# ML estimates for known or invented materials (not simulated directly)

| Formula | Symmetry | Case | Method | Remark | Result |
|---|---|---|---|---|---|
| ML tungsten diselenide supported on vanadium(110) | - | - | ML-r2SCAN+rVV10 | - | ideal work of separation (unrelaxed) 1.5 J/m² |
| monolayer ZrNCl on Zn(0001) | - | - | ML-r2SCAN+rVV10 with HSE06 band edges | this method failed a lab check | electron Schottky barrier 0.2 eV |
| Er2 Sr1 Te4 | R-3m | - | ML-HSE06 with spin-orbit coupling where it matters, averaged at 300 K, over all directions | - | direction-averaged hole mass from HSE06 0.5 m₀ |
| Pd2Hg3 | P4/nmm | (103) surface | ML-r2SCAN+rVV10 | - | surface formation energy 0.9 J/m² |
| Nb1 Zn6 Zr2 (10-11) | P6/mmm | - | ML-RPBE | - | adsorption energy of atomic hydrogen at the GGA-RPBE level -0.5 eV |
| ZnS0.25Se0.75/zinc selenide heterojunction grown on GaAs(001) | - | - | ML-HSE06 with spin–orbit coupling | this method failed a lab check | Ev(ZnS0.25Se0.75) - Ev(ZnSe) -0.1 eV |
| Mg3 S2 Se1 (130) | Immm | - | ML-r2SCAN+rVV10 | - | valence band maximum below the vacuum level 5.5 eV |
| Li1 N1 Sr2 Te1 (001) | P4/mmm | - | an ML model of the study of adsorption in HSE06+D4 (starting from r2SCAN's structures) | - | E_ads(S) from HSE06+D4 -2.2 eV |
| Rb2Li2P2S6 | C2/m | V on Li's site, in the growth that favours it most | ML-r2SCAN+rVV10 with HSE06 band edges | further charges may be stable | formation energy with the Fermi level at midgap 1.8 eV |
| AlRhZrO5 | P3m1 | - | ML-DD-RSH-CAM with spin-orbit coupling | - | estimated VBM–CBM gap 4.3 eV |
| interface between YGa and gallium phosphide (110) | - | - | ML-r2SCAN with HSE06 band edges | this method failed a lab check | electron Schottky barrier 1.1 eV |
| AlAs0.5625Sb0.4375/AlAs0.75Sb0.25 heterojunction grown on GaP0.25Sb0.75(110) | - | - | ML-HSE06 with spin–orbit coupling | this method failed a lab check | Ec(AlAs0.75Sb0.25) - Ec(AlAs0.5625Sb0.4375) -0.1 eV |
| thorium diselenide (001) [Pnma] deposited on lanthanum monoselenide (100) [Fm-3m] | - | - | ML-r2SCAN+rVV10 | this method failed a lab check | W_sep 1.3 J/m² |
| interface between Pd3Pb and gallium nitride (10-10) | - | - | ML-DFT-r2SCAN | - | interfacial energy σ 1.5 J/m² |
| PbHf0.75Ti0.25O3/Ca0.5Pb0.5Sn0.5Ti0.5O3 on Ba0.5Pb0.5Sn0.5Ti0.5O3(001) | - | - | an ML model of a dielectric-dependent hybrid with spin–orbit coupling | this method failed a lab check | Ec(Ca0.5Pb0.5Sn0.5Ti0.5O3) - Ec(PbHf0.75Ti0.25O3) 0.4 eV |
| Bi1 Li1 Lu1 O6 Y1 | P2_1 | - | ML-DFT-r2SCAN | - | G 56 GPa |